Compound, Space group, Case, Theory, Remark, Result
Pd-Cu compound PdCu, #123, -, ML-PBEsol, -, compression modulus 186 GPa
(100) Ag2SiSe3 surface, #14, -, ML-r2SCAN+rVV10, -, IP 5.47 eV
sodium lead bromide NaPb2Br5, #8, (001)-oriented surface, ML-r2SCAN+rVV10, -, E_surf 0.21 J m-2
Ca2ScSbO6, P21/c, "(010) surface, from the bulk band edges", ML-r2SCAN, -, IP 7.08 eV
Ca2CuZn, P4/mmm, (112) surface, ML-r2SCAN, -, E_vac − E_F 2.78 eV
glassy Sb64S23Hf13, -, -, ML-r2SCAN+rVV10, a learned potential made the glass, formation energy per atom -0.30 eV per atom
amorphous Ni42P24Fe18Ta16, -, -, ML-r2SCAN, a learned potential made the glass; the modulus is about 15% above a fully relaxed glass's, Young's modulus of elasticity 145 GPa
lanthanum barium hydride LaBa2H, #180, "Ba diffusion via vacancies, path: the easiest", ML-r2SCAN on a learned potential's paths, -, migration barrier E_m 0.43 eV
lithium iron oxide Li4Fe2O5, #14, "(100)-oriented surface, from the bulk band edges", ML-HSE06, -, IP 5.73 eV
glassy S80As12Si8, -, -, ML-r2SCAN+rVV10, a learned potential made the glass, Young's modulus of elasticity 10.7 GPa
aluminum gallium bismuth antimonide Al5Ga2Bi3Sb10, #42, Sb vacancy defect, ML-HSE06, further charges may be stable, E(+/0) - E_VBM 0.33 eV
cadmium rhodium germanide Cd3RhGe, #63, (001)-oriented surface, ML-PBEsol, -, E_surf 0.88 J m-2
(021) Rb2OSeCl4 surface, #63, -, ML-r2SCAN+rVV10, -, IP 6.43 eV
radium magnesium selenide RaMg2Se3, #71, temperature: 300, ML-r2SCAN+rVV10, -, "average lattice thermal conductivity κ_L at 300 K without isotope scattering (Boltzmann transport equation, r2SCAN) 2.12 W/mK"
Ni2(CO3)I2, #127, -, ML-r2SCAN, -, electron effective mass m* 6.5 m_e
SrCuPoF, P4/nmm, "(111) surface, from the bulk band edges", ML-r2SCAN, -, IP 3.61 eV
orthorhombic Ag3PSe4(010) on hexagonal SrAgP(0001), -, -, ML-r2SCAN+rVV10 with HSE06 band edges, -, ΔE_v (film relative to the substrate) -1.34 eV
barium lanthanum molybdenum oxide Ba3La2MoO9, #164, -, ML-r2SCAN, -, total (electronic + ionic) dielectric constant 57.3
LiZn3GaS5, P1, -, ML-r2SCAN+rVV10, -, estimated bandgap energy 3.04 eV
Al0.625Ga0.375As0.875P0.125/In0.375Al0.625As0.75Sb0.25 heterojunction grown on GaAs(001), -, -, ML-HSE06+SOC, this method failed a lab check, ΔE_v (first layer relative to the second layer) -0.66 eV
glassy MgO-TeO2-Ta2O5 (molar ratio 45.3:38.4:16.3), -, -, ML-r2SCAN, a learned potential made the glass, estimated E_g (with band tails) 3.13 eV
tin bismuth antimonide SnBiSb2, #160, -, ML-r2SCAN, -, electron-phonon resistivity at 300 K 32.2 μΩ cm
Ge0.6Ta0.4O2.2 deposited on InP, -, -, ML-r2SCAN with hybrid band edges, a learned potential made the glass; this method failed a lab check, "conduction band offset (CBO, barrier for electrons) 2.03 eV"
potassium silver neptunium sulfide KAgNpS3, #107, "S self-interstitial, growth conditions giving the lowest defect formation energy", ML-r2SCAN+rVV10 with HSE06 band edges, further charges may be stable, formation energy with the Fermi level at midgap 1.04 eV
TiSi2O6, P-1, (100) surface, ML-r2SCAN, -, E_surf 0.42 J m-2
Ni2Ga3/InGaP2(001) Schottky junction, -, -, ML-r2SCAN, -, interfacial energy per unit area (γ_int) 0.95 J m-2
bilayer ZrCl2, -, -, ML-r2SCAN+rVV10, this method failed a lab check, ideal work of separation 0.251 J m-2
glassy Se71Nb19Ge10, -, -, ML-r2SCAN, a learned potential made the glass, static k value 11.7
(100) Bi2(CO3)F4 surface, #40, -, ML-r2SCAN, -, IP 7.62 eV
ZrIBr, #166, -, ML-HSE06, -, estimated bandgap energy 0.78 eV
cubic FeNi3(111)/tetragonal Zr3GeO8(101) interface, -, -, ML-r2SCAN+rVV10 with HSE06 band edges, this method failed a lab check, E_c − E_F at the interface 2.12 eV
LaV2O6(IO3), Pbcm, Br on O's site, ML-r2SCAN with HSE06 band edges, further charges may be stable, E(0/-) - E_VBM 2.90 eV